Machine-learning estimates, not calculations

| Compound | Method | Remark | Work per unit area to separate the interface into two free surfaces [J/m2] |
|---|---|---|---|
| hexagonal AuSn (10-10) on monoclinic ZrTe3 (001) | ML-estimated r²SCAN+rVV10 | - | 0.56 |
| C2/m TiO(20-1) on Fm-3m K2O(111) | ML-estimated r²SCAN+rVV10 | this method failed a lab check: work of separation | 1.39 |
| Pm-3m TbZn(110) on I41md NbAs(001) | ML-estimated r²SCAN+rVV10 | - | 3.38 |
| tetragonal WSi2 (001) on C15 YNi2 (100) | ML-estimated r²SCAN+rVV10 | - | 3.99 |
| Pbcn V2C(110) on P63/mmc MgMoN2(0001) | ML-estimated r²SCAN+rVV10 | this method failed a lab check: work of separation | 2.54 |
| tetragonal MnIr (112) on rhombohedral Sb (0001) | ML-estimated r²SCAN+rVV10 | - | 2.14 |
| orthorhombic Cr3C2 (001) on cubic LiBr (100) | ML-estimated r²SCAN+rVV10 | this method failed a lab check: work of separation | 0.61 |
| tetragonal Ta2Si (101) on cubic LuPd (100) | ML-estimated r²SCAN+rVV10 | - | 3.26 |